Formula & Method & Result \\
\hline
BaHBr(001) (P4/nmm)/CdO(100) (Fm-3m) & ML-r2SCAN+rVV10 with HSE06 band edges & ΔE$_{c}$ (BaHBr relative to CdO) 2.73 eV \\
Immm Sr2PdO3(001) on P-43m Cu3VS4(100) & ML-r2SCAN+rVV10 with HSE06 band edges & ΔE$_{c}$ (Sr$_{2}$PdO$_{3}$ relative to Cu$_{3}$VS$_{4}$) 0.32 eV \\
MoS$_{2}$(0001) (P6$_{3}$/mmc)/Ba$_{2}$PbO$_{4}$(110) (I4/mmm) & ML-r2SCAN+rVV10 with HSE06 band edges & ΔE$_{c}$ (MoS$_{2}$ relative to Ba$_{2}$PbO$_{4}$) -0.01 eV \\
ZnV$_{2}$O$_{6}$(001) (C2/m)/CuInSe$_{2}$(101) (I-42d) & ML-r2SCAN+rVV10 with HSE06 band edges & ΔE$_{c}$ (ZnV$_{2}$O$_{6}$ relative to CuInSe$_{2}$) 0.59 eV \\